lanthanum manganese oxide La2Mn2O7 in Fd-3m, no. 227 by ML-r2SCAN+U -> Poisson's ratio (μ) 0.287
cesium holmium selenide CsHoSe2 in R-3m, no. 166 by ML-r2SCAN+rVV10 -> Poisson's ratio (μ) 0.247
calcium scandium arsenide CaSc2As2 in C2/m, no. 12 by ML-DFT (r2SCAN) -> Poisson's ratio (μ) 0.240
Y4NiCu3 in Pm by ML-DFT (r2SCAN) -> Poisson's ratio (μ) 0.359
zirconium iridium nitride Zr4IrN2 in Cmcm, no. 63 by ML-DFT (r2SCAN) -> Poisson's ratio (μ) 0.274
Ta3V2In2As3O20 in P-1, no. 2 by ML-DFT (r2SCAN) -> Poisson's ratio (μ) 0.251
intermetallic Li2MnGa in F-43m, no. 216 by ML-DFT (r2SCAN) -> Poisson's ratio (μ) 0.210
Sc2NiAsN in P63mc by ML-DFT (r2SCAN) -> Poisson's ratio (μ) 0.261